Estimates from a network trained on simulations (not first-principles results):

We ran ML-DFT-r2SCAN on largely disordered ZrHf/a-HfSiO4, interfacial oxygen 7 nm⁻² (remark: a learned potential made the glass; this method failed a lab check) and found that its effective work function is 3.8 eV. We ran ML-DFT-r2SCAN on ZnPt/a-SiO2 (remark: a learned potential made the glass; this method failed a lab check) and found that its effective work function is 4.1 eV. We ran ML-DFT-r2SCAN on Fe/a-HfO2 (remark: a learned potential made the glass; this method failed a lab check) and found that its effective work function is 4.2 eV. When crystalline AgIr on amorphous ZrO2 with 2 O/nm² between them is calculated with ML-DFT-r2SCAN (remark: a learned potential made the glass; this method failed a lab check), the effective work function is 5.0 eV. When crystalline TaWN2/a-HfO2 is calculated with ML-DFT-r2SCAN (remark: a learned potential made the glass; this method failed a lab check), the effective work function is 4.6 eV. We ran ML-DFT-r2SCAN on InAg/a-HfSiO4 (remark: a learned potential made the glass; this method failed a lab check) and found that its effective work function is 4.2 eV. We ran ML-DFT-r2SCAN on VW/a-HfO2 (remark: a learned potential made the glass; this method failed a lab check) and found that its effective work function is 3.8 eV. When crystalline Ti3WN4/a-HfO2, interfacial oxygen 4.5 nm⁻² is calculated with ML-DFT-r2SCAN (remark: a learned potential made the glass; this method failed a lab check), the effective work function is 4.9 eV. When V3Ga/a-HfO2 is calculated with ML-DFT-r2SCAN (remark: a learned potential made the glass; this method failed a lab check), the effective work function is 3.9 eV. We ran ML-DFT-r2SCAN on crystalline Cr3Pt/a-Al2O3 (remark: a learned potential made the glass; this method failed a lab check) and found that its effective work function is 4.5 eV. We ran ML-DFT-r2SCAN on Ca3Ta/a-HfO2, interfacial oxygen 4.5 nm⁻² (remark: a learned potential made the glass; this method failed a lab check) and found that its effective work function is 3.3 eV. When crystalline MoNbN2/a-ZrO2, interfacial oxygen 4.5 nm⁻² is calculated with ML-DFT-r2SCAN (remark: a learned potential made the glass; this method failed a lab check), the effective work function is 4.8 eV. When PdW/a-HfO2 is calculated with ML-DFT-r2SCAN (remark: a learned potential made the glass; this method failed a lab check), the effective work function is 4.3 eV. We ran ML-DFT-r2SCAN on crystalline RuTa/a-ZrO2, interfacial oxygen 4.5 nm⁻² (remark: a learned potential made the glass; this method failed a lab check) and found that its effective work function is 4.2 eV. When crystalline Ta3ZrN4/a-HfSiO4 is calculated with ML-DFT-r2SCAN (remark: a learned potential made the glass; this method failed a lab check), the effective work function is 4.8 eV. When crystalline HfVN2/a-ZrO2 is calculated with ML-DFT-r2SCAN (remark: a learned potential made the glass; this method failed a lab check), the effective work function is 3.5 eV. When crystalline Mo3WC4/a-HfO2 is calculated with ML-DFT-r2SCAN (remark: a learned potential made the glass; this method failed a lab check), the effective work function is 4.3 eV. We ran ML-DFT-r2SCAN on crystalline HfTiC2/a-HfSiO4 (remark: a learned potential made the glass; this method failed a lab check) and found that its effective work function is 4.9 eV. When crystalline BeMo/a-HfSiO4 is calculated with ML-DFT-r2SCAN (remark: a learned potential made the glass; this method failed a lab check), the effective work function is 4.2 eV. We ran ML-DFT-r2SCAN on Cd3Ba/a-SiO2 (remark: a learned potential made the glass; this method failed a lab check) and found that its effective work function is 3.0 eV. We ran ML-DFT-r2SCAN on crystalline MoVN2/a-Al2O3, interfacial oxygen 7 nm⁻² (remark: a learned potential made the glass; this method failed a lab check) and found that its effective work function is 6.1 eV. When Ba3Ni on amorphous HfO2 is calculated with ML-DFT-r2SCAN (remark: a learned potential made the glass; this method failed a lab check), the effective work function is 3.2 eV. We ran ML-DFT-r2SCAN on crystalline Ta3HfC4 on amorphous SiO2 (remark: a learned potential made the glass; this method failed a lab check) and found that its effective work function is 3.9 eV. We ran ML-DFT-r2SCAN on CdNb/a-SiO2 (remark: a learned potential made the glass; this method failed a lab check) and found that its effective work function is 3.8 eV.